# Learned estimates of DFT results for materials that may not exist (not simulated directly)

With ML-r²SCAN+rVV10, we obtain for non-crystalline (Te0.88Hf0.12)O2 (remark: a learned potential made the glass) an elastic modulus of 50.1 GPa.

Calculations on amorphous B52Si41Mg7 oxide with ML-r²SCAN+rVV10 (remark: a learned potential made the glass) yield an elastic modulus of 41.3 GPa.